At the ML-DFT (r2SCAN) level, amorphous SiO2/HfO2 with an oxide layer of 50% Pb and 50% Sc, at 10.9×10¹⁴ cations/cm² (remark: a learned potential made the glass; this method failed a lab check; the HfO2 is largely crystalline) shows a ΔV_th of -0.571 V.